Learned estimates of DFT results (not simulated directly).

[ML-DFT-r2SCAN] LaNbCrCuO7 (space group C2/m): plasma frequency ω_p = 0.66 eV
[ML-DFT-r2SCAN] SrCu12 (space group I4/mmm): plasma frequency ω_p = 5.40 eV